Estimates for ideal, clean interfaces

Formula; Method; Work of separation [J/m²]
tetragonal FePt(101) covered by β′-TaRu(110); ML-r²SCAN+rVV10; 4.56
tetragonal Ta₃B₂(110) covered by rock-salt TbTe(100); ML-r²SCAN+rVV10; 2.22